Estimates, from a fitted model

# ML-estimated fundamental band gap [electron volts]; ML-estimated heat of formation [eV per atom]; ML-estimated Young's modulus [GPa]; ML-estimated highest Raman-active frequency [cm^-1]
HfCu₂GePt₂O₈ = 1.69, -1.6, 160, 748
Ge₀.₅₄Pb₀.₄₆S = 1.32, -0.47, 44.7, 328
Li₃ErBi₂ = 0.28, -0.72, 69, 300
CsLi₃Gd₂Te₅ = 1.70, -1.4, 38.3, 283
Cs3Nb2Te11As = 0.73, -0.58, 22.1, 270
Ba₂ScIS₆ = 2.25, -1.7, 44.6, 467
AgAlGeTe₄ (I4̄, #82) = 0.95, -0.29, 42.6, 310
ClReS = 2.10, -0.69, 42.2, 520
P-1 Ca0.6Ba0.4P2H4S8 = 3.52, -0.63, 25.4, 1689
MgCu2P2S6 = 2.58, -0.62, 55, 589
S₂O₀.₉₄F₀.₀₆ = 2.70, -0.53, 16.0, 913
hydrogen selenide (H₂Se) = 4.24, -0.06, 11.1, 3077
LiOB₆ = 2.71, -0.8, 313, 1102
Ba3Ag2(SnSe4)2 = 1.62, -1.2, 48.1, 221
Pb₃Ta₂O₈ = 3.49, -2.2, 83, 864
P21/c Li4TeBr2O4 = 4.18, -1.8, 52, 752
Zn₃Bi₆S₁₀I = 1.25, -0.50, 48.2, 312
K3Si(TeH)F3·H2Te = 3.66, -1.6, 22.8, 1917
Na1.2K1.8Bi = 0.24, -0.48, 20.7, 165
Li₂MgGe = 0.88, -0.42, 81, 359
AlOF₀.₂I₀.₈ = 4.64, -2.5, 52, 979
Cs₂F₇Ta = 7.17, -3.4, 20.9, 661
Fe₀.₀₁La₀.₉₉YO₃ (Pnma, #62) = 4.45, -3.8, 172, 609
Na₂CdGeS₄ = 2.93, -1.0, 32.9, 418